According to ML-r2SCAN+rVV10, the MoSi-terminated Mo3Si (001) (A15 type)/Cu (001) interface (remark: this method failed a lab check) has a work of separation of 3.51 J/m².

According to ML-r2SCAN+rVV10, the Al2SiO5 (001) (andalusite type)/Cr (110) interface (remark: this method failed a lab check) has a work of separation of 1.46 J/m².